{"formula": "NaZn6In6GaS17", "sg": "P212121", "xc": "ML-r²SCAN+rVV10", "isotopically pure average lattice thermal conductivity at 300 K (r2SCAN, BTE) [W m⁻¹ K⁻¹]": 3.17}
{"formula": "CH14CoN11O7(213) slab", "sg": "I41md", "case": "from the bulk band edges", "xc": "ML-HSE06", "VBM depth below vacuum [eV]": 7.04}
{"formula": "melt-quenched amorphous GeO2-In2O3-Ta2O5 (22.2 mol% In2O3 and 8.5 mol% Ta2O5, balance GeO2)", "xc": "ML-r²SCAN+rVV10", "remark": "a learned potential made the glass", "elastic modulus [GPa]": 82}
{"formula": "CoTa2Se5", "sg": "Cmcm", "xc": "ML-r²SCAN+rVV10", "modulus of elasticity in shear [GPa]": 24.4}
{"formula": "crystalline Ag3Pt on amorphous HfO2", "xc": "ML-r2SCAN", "remark": "a learned potential made the glass", "unrelaxed work of adhesion [J/m²]": 0.70}
{"formula": "TcNb6NpBr14", "sg": "P-1", "xc": "ML-r²SCAN+rVV10", "hole effective mass mp* [mₑ]": 7.4}
{"formula": "BeLuCaB5O11", "sg": "P21/c", "xc": "ML-r2SCAN", "ΔEf [eV atom⁻¹]": -2.96}
{"formula": "TmAu(110) [Pm-3m]/Te2O5(10-1) [P21]", "xc": "ML-r²SCAN+rVV10", "remark": "this method failed a lab check", "work of separation [J/m²]": 4.61}
{"formula": "Zr3GeO8(001) [I-42m]/GeTe(111) [Fm-3m]", "xc": "ML-r²SCAN+rVV10", "remark": "this method failed a lab check", "work of separation [J/m²]": 0.43}
{"formula": "NbAl3Cd3Si2O14", "sg": "P321", "xc": "ML-r²SCANh", "remark": "without LO-TO splitting", "highest-frequency Γ mode without LO–TO splitting [cm-1]": 1042}
{"formula": "Ge/In0.375Ga0.625As0.3125P0.6875 heterojunction on a (001) GaAs substrate", "xc": "ML-HSE06+SOC", "remark": "this method failed a lab check", "barrier height for holes going from Ge to In0.375Ga0.625As0.3125P0.6875 [eV]": 0.79}
{"formula": "TaSi2(0001) [P6422] on top of HfSiO4(110) [I41/amd]", "xc": "ML-r²SCAN+rVV10 with HSE06 band edges", "remark": "this method failed a lab check", "Schottky barrier Φn [eV]": 2.10}